{"formula": "Bi4HfMg2Sc", "sg": "P2/m, No. 10", "xc": "ML-r2SCAN+rVV10", "absorption cross section per unit volume of a small sphere in water from 700 to 1350 nm [μm²/μm³]": 5.2}
{"formula": "Ir3Mg2Ti2", "sg": "R-3m, No. 166", "xc": "ML-r²SCAN", "absorption cross section per unit volume of a small sphere in water from 700 to 1350 nm [μm²/μm³]": 5.5}
{"formula": "AuLa4SSb4Si", "sg": "I4/mmm, No. 139", "xc": "ML-r2SCAN+rVV10", "absorption cross section per unit volume of a small sphere in water from 700 to 1350 nm [μm²/μm³]": 6.9}
{"formula": "Zr2InB2", "sg": "Cmmm", "xc": "ML-r²SCAN", "absorption cross section per unit volume of a small sphere in water from 700 to 1350 nm [μm²/μm³]": 5.4}